FeCr2O4 (Cmcm), (010) surface, from the bulk band edges by ML-HSE06 => ionization energy 5.44 eV
orthorhombic magnesium gallate(001) surface (Imma), from the bulk band edges by ML-HSE06 => ionization energy 9.72 eV
orthorhombic Cu2BaSe2(100) surface, from the bulk band edges by ML-HSE06 => ionization energy 3.81 eV
cubic MgBC4N4(110) surface (P-43m), from the bulk band edges by ML-r2SCAN => ionization energy 8.36 eV